| formula | symmetry | functional | ab-plane effective electron mass [m0] |
|---|---|---|---|
| silver gallium oxide (AgGaO2) | #194 | ML-DFT-r2SCAN | 0.38 |
| RbSeTeY | #160 | ML-r²SCAN+rVV10 | 0.49 |
| sodium manganese indium iodide (NaMnIn2I6) | #146 | ML-r²SCAN+U+rVV10 | 2.50 |
| K2MgSnSe4 | I-42m | ML-r²SCAN+rVV10 | 0.52 |
| Br2I2Rb2Sn | #139 | ML-r²SCAN+rVV10 | 0.193 |
| thallium manganese bromide (TlMnBr3) | #185 | ML-r²SCAN+U+rVV10 | 2.71 |
| zinc manganese oxide (Zn4MnO5) | #156 | ML-r²SCAN+U | 0.230 |
| sodium gold hydride (Na2AuH4) | #139 | ML-DFT-r2SCAN | 0.38 |
| magnesium tin indium oxide (MgSnInO4) | #91 | ML-r²SCAN+U | 0.63 |
| ordered Hg0.25Cd0.75Cl2 | #166 | ML-r²SCAN+rVV10 | 0.40 |
| cadmium aluminum selenide (CdAl2Se4) | #97 | ML-r²SCAN+rVV10 | 0.206 |
| ordered Rb2Te0.5Se0.5 | #123 | ML-r²SCAN+rVV10 | 0.34 |